Properties predicted by machine learning for materials that may not exist (not first-principles results):

BaScFeS4 (space group P-1) / ML-r2SCAN shifted to the HSE06 gap / zero-frequency electronic birefringence Δn(0): 0.193